Approximate values from a learned model (not simulated directly)

With ML-r2SCAN, we obtain for the (011) surface of Sc2(B3O7)(OH) in Pnma (from the bulk band edges) an IP of 7.90 eV.
Calculations on the (100) surface of InP3N6 in I-42d (from the bulk band edges) with ML-HSE06 yield an IP of 7.41 eV.
Calculations on Cd2 Mg1 Nd3 Te12 Y3(001) surface in P-1, no. 2 (from the bulk band edges) with ML-r2SCAN+rVV10 (remark: 4f levels left out) yield an IP of 5.43 eV.
Calculations on the (10-10) surface of Al(ClO3)3 in P63 (from the bulk band edges) with ML-r2SCAN yield an IP of 9.38 eV.
With ML-r2SCAN, we obtain for B2 Cl2 Er2 O5(100) surface in Pbam, no. 55 (from the bulk band edges) (remark: 4f levels left out) an IP of 8.14 eV.
Calculations on the (101) surface plane of CaSeO4 (calcium selenate) in I4_1/amd, no. 141 (from the bulk band edges) with ML-r2SCAN yield an IP of 6.57 eV.
With ML-r2SCAN+rVV10, we obtain for the (101) surface of FrBa4Sb3O in I4/mcm (from the bulk band edges) an IP of 2.73 eV.
With ML-HSE06, we obtain for the (10-11) surface of Ag2RuF6 in R-3 (from the bulk band edges) an IP of 7.64 eV.
With ML-r2SCAN, we obtain for Ca2 La1 O6 Sb1(111) surface in P2_1/c, no. 14 (from the bulk band edges) an IP of 6.09 eV.
Calculations on the (10-11) surface plane of NaNO3 (nitrate of soda) in R-3c, no. 167 (from the bulk band edges) with ML-r2SCAN yield an IP of 6.72 eV.
Calculations on the (22-1) surface of NiHfS2 in Cm (from the bulk band edges) with ML-HSE06 yield an IP of 5.04 eV.
Calculations on 1:2 ordered perovskite barium nickel niobate(10-11) surface (from the bulk band edges) with ML-HSE06 yield an IP of 6.10 eV.
With ML-r2SCAN, we obtain for Ru2 Sb2 Ta1 V1(110) surface in Pm, no. 6 (from the bulk band edges) an IP of 4.39 eV.
Calculations on C2H6ZnO6(001) surface in P2_1/c, no. 14 (from the bulk band edges) with ML-r2SCAN+rVV10 yield an IP of 7.28 eV.
With ML-r2SCAN, we obtain for Be1 O6 Ta2(111) surface in P4_2/mnm, no. 136 (from the bulk band edges) an IP of 7.53 eV.
Calculations on Al1 F6 Li1 Mg1(0001) surface in P-31c, no. 163 (from the bulk band edges) with ML-r2SCAN yield an IP of 10.11 eV.
Calculations on Ge5 O18 Ta3 Zn2(013) surface in Amm2, no. 38 (from the bulk band edges) with ML-r2SCAN yield an IP of 5.21 eV.
Calculations on MnVF5·2H2O(011) surface in Imma, no. 74 (from the bulk band edges) with ML-HSE06 yield an IP of 6.61 eV.
With ML-r2SCAN+U, we obtain for Ge2 Mn1 O7 Sr2(100) surface in P-42_1m, no. 113 (from the bulk band edges) an IP of 5.80 eV.
With ML-HSE06, we obtain for Fe4 O7 Sr1(10-11) surface in P6_3/m, no. 176 (from the bulk band edges) an IP of 6.14 eV.
Calculations on Mg3 O5 Ti1(023) surface in Cmcm, no. 63 (from the bulk band edges) with ML-HSE06 yield an IP of 6.85 eV.
Calculations on ordered Cd0.5Zn0.5MnTe2(102) surface in I-42m, no. 121 (from the bulk band edges) with ML-r2SCAN+rVV10 yield an IP of 5.60 eV.
With ML-HSE06, we obtain for B2 Hf2 Mg2 O9(10-1) surface in P2_1, no. 4 (from the bulk band edges) an IP of 7.96 eV.
With ML-HSE06, we obtain for O9 Sr1 V4(10-1) surface in P2/c, no. 13 (from the bulk band edges) an IP of 6.93 eV.
With ML-HSE06, we obtain for Ba1 O6 Sn2(10-10) surface in P-31m, no. 162 (from the bulk band edges) an IP of 7.19 eV.
Calculations on the (103) surface of LiCuAl2Te4 in I-42m (from the bulk band edges) with ML-HSE06 yield an IP of 5.52 eV.
Calculations on Pd1 Se4 Th2(311) surface in Fdd2, no. 43 (from the bulk band edges) with ML-r2SCAN yield an IP of 5.00 eV.
With ML-r2SCAN+rVV10, we obtain for Ge1 Li6 Rh2 S11 U1(1-10) surface in P-1, no. 2 (from the bulk band edges) an IP of 5.55 eV.
Calculations on the (0001) surface of Sr3Er4O9 in R32 (from the bulk band edges) with ML-r2SCAN (remark: 4f levels left out) yield an IP of 2.32 eV.
Calculations on As4 Ge1 Li1 Si3(010) surface in Pbam, no. 55 (from the bulk band edges) with ML-r2SCAN+rVV10 yield an IP of 4.75 eV.
Calculations on Ag1 Cu1 Sr1 Te2(201) surface in C2, no. 5 (from the bulk band edges) with ML-r2SCAN+rVV10 yield an IP of 4.43 eV.
Calculations on Bi1 Na1 Te2(0001) surface in R-3m, no. 166 (from the bulk band edges) with ML-r2SCAN+rVV10 yield an IP of 3.72 eV.